Predictions of a model fitted to DFT for real and hypothetical materials (not first-principles results):

Li2Nb2Bi2TeS6 (Cmc21) by ML-DFT-r2SCAN => effective hole mass 0.87 m_0
K2BP5O15 (P21/c) by ML-DFT-r2SCAN => effective hole mass 26.4 m_0
Lu4Zr3O12 (P1) by ML-DFT-r2SCAN => effective hole mass 8.3 m_0
Rb5I4Br (Immm) by ML-r²SCAN+rVV10 => effective hole mass 2.41 m_0
Ba4Sb2O9 (P21/c) by ML-DFT-r2SCAN => effective hole mass 13.5 m_0
KMgH3 (P-4c2) by ML-DFT-r2SCAN => effective hole mass 1.08 m_0
BeMnIn4S8 (P63/mmc) by ML-r²SCAN+rVV10 => effective hole mass 2.50 m_0
Li6CdTe4 (R-3m) by ML-r²SCAN+rVV10, without spin-orbit coupling, averaged at 300 K, over all directions => direction-averaged hole mass 0.71 m_0